* Cs2MoO4 (space group Pnma), interstitial H: an ML model of the study of a defect (r²SCAN, against HSE06's band edges) (remark: further charges may be stable) defect formation energy at mid-gap under the most favorable growth conditions 0.76 eV